Machine-learning estimates, not calculations

estimated r2SCAN+rVV10 gives the CuAl2(101)/SrS2(100) interface (remark: this method failed a lab check: work of separation) a work of separation of 1.8 J/m².